Machine-learning estimates, not calculations

formula  space group  system  method  result
zinc-blende ZnS  -  nearest-neighbour configuration of the Ge-on-Zn substitution and one Sr atom in place of a host Zn atom  ML-HSE06  binding energy (positive if they attract) (Ge_Zn(0) + Sr_Zn(0) → Ge_Zn–Sr_Zn(0)) 0.21 eV
alpha-quartz SiO2  P3221  arsenic substituting for oxygen next to substitutional calcium on the silicon sublattice  ML-estimated HSE06  association energy for As_O(0) + Ca_Si(-1) → As_O–Ca_Si(-1) 3.75 eV
c-Si  -  single Zn atom replacing Si as a nearest neighbour of substitutional Ag on the Si site  surrogate HSE06  charge-neutral pair binding energy 1.8 eV
monoclinic HfO2  -  Mg occupying one Hf site directly beside the Lu-on-Hf substitution  estimated HSE06  E_B (neutral) 0.86 eV
4H-SiC  P63mc  one Fe atom in an interstitial position adjacent to the Si-on-C substitution  ML-predicted HSE06  binding energy for Si_C(0) + Fe_i(+1) → Si_C–Fe_i(+1) 0.55 eV
rutile TiO2  -  1NN complex of the F_O substitutional defect with interstitial K  ML-HSE06  neutral binding energy -0.04 eV
Si2N2O  Cmc21  Al on Si's site next to Hf on Si's site  ML-predicted HSE06  binding energy of the -3 complex -0.98 eV
wurtzite ZnO  P63mc  nearest-neighbour configuration of S on the O sublattice and the Sn_Zn substitutional defect  surrogate HSE06  binding energy for S_O(0) + Sn_Zn(+1) + e⁻ → S_O–Sn_Zn(0) -0.01 eV
wurtzite GaN  P63mc  Al_Ga-Fe_i complex  estimated HSE06  binding energy associated with Al_Ga(0) + Fe_i(0) → Al_Ga–Fe_i(0) 0.04 eV
zinc-blende GaP  -  complex of a Be_i interstitial and interstitial C  ML-HSE06  neutral complex dissociation energy 2.48 eV
wurtzite AlN  -  Sr on Al's site next to interstitial Cl  estimated HSE06  binding energy (positive if they attract) (Sr_Al(+1) + Cl_i(+1) → Sr_Al–Cl_i(+2)) 0.39 eV
rhombohedral LaAlO3  R-3c  nearest-neighbor pair of a hydrogen atom at an interstitial site and a Zr_Al substitution  ML-HSE06  binding energy (positive if they attract) (Zr_Al(+1) + H_i(-1) → Zr_Al–H_i(0)) 0.71 eV